| crystal | theory | remark | work of separation [J/m²] |
|---|---|---|---|
| P21212 Pd7Se4(100)/Pnnm RuSb2(010) interface | ML-r2SCAN+rVV10 | this method failed a lab check | 1.8 |